Neutral Vac_{C} in ScVIn4GeC2 (space group #166) (in the carbon-rich limit) was studied in ML-r2SCAN meta-GGA, where its defect formation enthalpy ΔH_f equals 1.44 eV.
Neutral V_{O} in Bi6TaO8 (bismuth tantalum oxide) (space group #225) (in the oxygen-rich limit) was studied in ML-r2SCAN meta-GGA, where its defect formation enthalpy ΔH_f equals 3.21 eV.
Neutral V_{Nb} in ZrMnNb2P2 (zirconium manganese niobium phosphide) (space group #62) (in the niobium-rich limit) was studied in ML-r2SCAN meta-GGA, where its defect formation enthalpy ΔH_f equals 2.11 eV.
Neutral V_{C} in LaYCr2C3 (lanthanum yttrium chromium carbide) (space group #21) (in the carbon-rich limit) was studied in ML-r2SCAN meta-GGA, where its defect formation enthalpy ΔH_f equals 1.48 eV.
Neutral V_{O} in Cu3ScAl2O6 (copper scandium aluminum oxide) (space group #193) (in the oxygen-rich limit) was studied in ML-r2SCAN meta-GGA, where its defect formation enthalpy ΔH_f equals 5.65 eV.
Neutral V_{O} in C3H11N6O3PS2 (space group #2) (in the oxygen-rich limit) was studied in ML-r2SCAN meta-GGA, where its defect formation enthalpy ΔH_f equals 3.02 eV.
Within ML-r2SCAN meta-GGA, neutral V_{In} in intermetallic Fe2In3 (space group #164) (in the indium-rich limit) is found to have a defect formation enthalpy ΔH_f of 1.23 eV.
Within ML-r2SCAN+rVV10, neutral Vac_{Se} in V4GeSe2 (space group #63) (in the selenium-rich limit) is found to have a defect formation enthalpy ΔH_f of 3.80 eV.